Ag₂BF₁₂Mn₂Np in Pm was studied in ML-HSE06, where its estimated VBM–CBM gap equals 2.9 eV.
I₂Ir in P6₃/m was studied in ML-r2SCAN, where its clamped-ion permittivity ε_∞ computed with the r2SCAN functional equals 6.8.
orthorhombic Co₂Si(001)/rhombohedral ZnPdF₆(011̄2) was studied in ML-r²SCAN+rVV10 with HSE06 band edges (remark: this method failed a lab check), where its n-type SBH equals 0.7 eV.
Ca₂Fe₂N₅Ta in C2 was studied in ML-r2SCAN, where its estimated VBM–CBM gap equals 0.8 eV.
Mn2SnTe4 in Pnma was studied in ML-r²SCAN+rVV10, where its bulk modulus B_0 equals 40 GPa.
Al-Si-O-N glass (cation ratio Al:Si = 71:29, N/(N+O) = 0.07) was studied in ML-HSE06 (remark: a learned potential made the glass), where its estimated E_gap (incl. tail states) equals 4.8 eV.
The (023) surface of Sr2Mg3S5 in Cmcm was studied in ML-r2SCAN, where its surface energy equals 0.6 J/m2.
Within ML-r²SCAN with HSE06 band edges, Ti₅Ge₃/α-Ga₂O₃(0001) (remark: this method failed a lab check) is found to have an n-type SBH of 0.1 eV.